Output of a DFT surrogate for materials that may not exist:

When an OsSi(110)/AlP(110) stack is calculated with ML-r²SCAN+rVV10 (remark: this method failed a lab check), the W_sep is 2.1 J/m2.

We ran ML-r²SCAN+rVV10 on 4H SiC(11-20) on Pm-3m SrZrO3(100) (remark: this method failed a lab check) and found that its W_sep is 2.7 J/m2.

When a Re(0001)/PtO2(110) stack is calculated with ML-r²SCAN+rVV10 (remark: this method failed a lab check), the W_sep is 3.8 J/m2.

When a LaTe(100)/Bi4Ge3O12(100) stack is calculated with ML-r²SCAN+rVV10 (remark: this method failed a lab check), the W_sep is 1.9 J/m2.

We ran ML-r²SCAN+rVV10 on a NaH(100)/LiF(100) stack (remark: this method failed a lab check) and found that its W_sep is 0.3 J/m2.

When P63/mmc Tl(0001) on I-42d AgInSe2(110) is calculated with ML-r²SCAN+rVV10 (remark: this method failed a lab check), the W_sep is 0.7 J/m2.

When a CdP2(100)/AlInP2(100) [zincblende (110)] stack is calculated with ML-r²SCAN+rVV10 (remark: this method failed a lab check), the W_sep is 0.9 J/m2.

When a MgAl2O4(100)/LiPb(11-20) stack is calculated with ML-r²SCAN+rVV10 (remark: this method failed a lab check), the W_sep is 1.7 J/m2.

We ran ML-r²SCAN+rVV10 on a SrPd5(0001)/SrO(100) stack (remark: this method failed a lab check) and found that its W_sep is 1.2 J/m2.

We ran ML-r²SCAN+rVV10 on F-43m ZnS(100) on R-3m RbSmSe2(10-11) (remark: this method failed a lab check) and found that its W_sep is 0.6 J/m2.

When a KF(100)/KGa3(110) stack is calculated with ML-r²SCAN+rVV10 (remark: this method failed a lab check), the W_sep is 0.3 J/m2.

We ran ML-r²SCAN+rVV10 on a Pd4S(100)/MoO3(100) stack (remark: this method failed a lab check) and found that its W_sep is 1.0 J/m2.

We ran ML-r²SCAN+rVV10 on P4/nmm LaOBr(001) on Pca21 ZrO2(100) (remark: this method failed a lab check) and found that its W_sep is 0.5 J/m2.

We ran ML-r²SCAN+rVV10 on an YF3(010)/Bi2S3(100) stack (remark: this method failed a lab check) and found that its W_sep is 0.3 J/m2.

When a B6O(01-12)/InAs(110) stack is calculated with ML-r²SCAN+rVV10 (remark: this method failed a lab check), the W_sep is 1.8 J/m2.

When a CaO(100)/AgScSe2(10-10) stack is calculated with ML-r²SCAN+rVV10 (remark: this method failed a lab check), the W_sep is 0.4 J/m2.

We ran ML-r²SCAN+rVV10 on a Nb5N6(10-10)/CeO2(111) stack, lattice match 3 (remark: this method failed a lab check) and found that its W_sep is 2.7 J/m2.

We ran ML-r²SCAN+rVV10 on a hexagonal C(0001)/CsHgF3(100) stack (remark: this method failed a lab check) and found that its W_sep is 0.4 J/m2.

When a NiSb2(010)/Ni2In3(0001) stack is calculated with ML-r²SCAN+rVV10 (remark: this method failed a lab check), the W_sep is 1.5 J/m2.

We ran ML-r²SCAN+rVV10 on I41/amd LuVO4(100) on Pnma SrCaSn(001) (remark: this method failed a lab check) and found that its W_sep is 1.2 J/m2.

We ran ML-r²SCAN+rVV10 on a WSe2(0001)/InGaAs2(100) [zincblende (110)] stack (remark: this method failed a lab check) and found that its W_sep is 0.3 J/m2.

We ran ML-r²SCAN+rVV10 on a TeO2(101)/Ca3BN3(110) stack (remark: this method failed a lab check) and found that its W_sep is 1.4 J/m2.

When an AcH2(111)/WC(10-11) stack is calculated with ML-r²SCAN+rVV10 (remark: this method failed a lab check), the W_sep is 2.5 J/m2.

When R-3 MgPSe3(0001) on Fm-3m CaF2(110) is calculated with ML-r²SCAN+rVV10 (remark: this method failed a lab check), the W_sep is 0.3 J/m2.